Estimated by a model fitted to DFT

film of orthorhombic Ru5Si3(010) on orthorhombic SrCO3(101) by ML-estimated r2SCAN+rVV10 (remark: this method failed a lab check: work of separation) → work of separation 0.72 J/m²
film of cubic SrHg(100) on rhombohedral NaN3(01-12) by ML-estimated r2SCAN+rVV10 (remark: this method failed a lab check: work of separation) → work of separation 0.58 J/m²
I4/mmm Dy2O2Te(102) on R-3m KLuS2(10-11) by ML-estimated r2SCAN+rVV10 → work of separation 0.61 J/m²
film of tetragonal WSi2(110) on cubic GaN(110) by ML-estimated r2SCAN+rVV10 (remark: this method failed a lab check: work of separation) → work of separation 2.29 J/m²
film of cubic YB6(111) on orthorhombic Ag2SO4(001) by ML-estimated r2SCAN+rVV10 (remark: this method failed a lab check: work of separation) → work of separation 1.57 J/m²
film of cubic BaNbO3(100) on cubic AgCl(100) by ML-estimated r2SCAN+rVV10 (remark: this method failed a lab check: work of separation) → work of separation 1.43 J/m²
film of hexagonal Zn(10-10) on tetragonal ZrH2(112) by ML-estimated r2SCAN+rVV10 → work of separation 2.17 J/m²
film of tetragonal Na2HgO2(001) on cubic In2O3(100) by ML-estimated r2SCAN+rVV10 → work of separation 0.5 J/m²
film of tetragonal BPO4(100) on monoclinic Sc2Si2O7(010) by ML-estimated r2SCAN+rVV10 → work of separation 0.68 J/m²
film of cubic TiPtGe(100) on cubic PbSe(100) by ML-estimated r2SCAN+rVV10 → work of separation 1.67 J/m²
film of cubic ZrMo2(100) on orthorhombic BiTi8O7(010) by ML-estimated r2SCAN+rVV10 → work of separation 2.63 J/m²
film of tetragonal CoPt(001) on SnSe(010) [Cmcm] by ML-estimated r2SCAN+rVV10 (remark: this method failed a lab check: work of separation) → work of separation 2.18 J/m²
Pmc21 AlGaN2(100) [wurtzite (11-20)] on C2221 Y3TaO7(010) by ML-estimated r2SCAN+rVV10 → work of separation 1.62 J/m²
P63/mmc Hf3Al3C5(0001) on Aem2 Bi2TeO5(100) by ML-estimated r2SCAN+rVV10 (remark: this method failed a lab check: work of separation) → work of separation 1.91 J/m²
film of tetragonal TiAl3(112) on cubic Rb3AuO(110) by ML-estimated r2SCAN+rVV10 (remark: this method failed a lab check: work of separation) → work of separation 0.37 J/m²
film of orthorhombic Ag2GeS3(100) on hexagonal MoTe2(0001) by ML-estimated r2SCAN+rVV10 → work of separation 0.33 J/m²